Estimates, from a fitted model

For each compound: ML-estimated band gap [electron-volts]; ML-estimated Debye temperature θ_D [K]; ML-estimated formation enthalpy [eV/atom]
Ba2 O6 Pd1 Ti1: 1.80 429 -2.6
Rb3FeO8: 1.97 229 -1.1
Ag7P3MgS12: 2.65 216 -0.43
CuAl0.97Ga0.03Br4 (P-42c, #112): 4.19 155 -1.1
Cd2 In1 Li1 Se4: 2.20 199 -0.8
CdZn0.8Mg3.2Se4S: 3.14 246 -1.3
RbTbS4Ge: 3.13 215 -1.5
Ba3SnSb2S8: 1.66 223 -1.3
Cd2SnSiP3.92N0.08: 1.75 322 -0.23
Ca1 N2 Sr2: 1.82 321 -0.79
CrSbTe2S: 0.29 194 -0.35
Eu0.98Sr0.02F3: 4.54 327 -4.1
Lu2 Mn1 Ni3 S8: 0.73 300 -1.2
Cs2 Mg3 S4: 4.36 245 -1.7
TaRhSn0.94In0.06: 1.22 308 -0.49
Rb1 Te2 Tm1: 2.44 175 -1.6
Ge0.9Sn0.1O2: 4.41 554 -1.9
Cu1.39Ag0.61ZnSnSe4: 0.98 228 -0.46
O21 P2 Se6 Sr4: 4.77 311 -2.0
Ag8GeO0.06S5.94: 1.20 172 -0.20
Li3AlIn4S9: 3.20 281 -1.1
Dy2 Ga2 O7 Rb2: 4.56 349 -2.8
BaTb1.85As0.15Te4: 1.16 180 -1.7
Al2 Na2 O6 Si1: 6.28 578 -3.0
Y1.99La0.01O2Se: 3.67 413 -3.6
R-3c Co2O3: 1.64 649 -1.3
Cd0.96Be0.04S (F-43m, #216): 2.51 220 -0.78
Al2 As1 Bi1 Ca4 O11: 3.93 459 -2.8
K0.95Cs0.05TmGeS4: 3.09 227 -1.5
Al1 As3 Cd1 Ge1: 1.34 283 -0.28
Cs3 O3 Tb1: 3.31 167 -2.2
B4 Ca1 Na1 O8 Rb1: 5.05 414 -2.7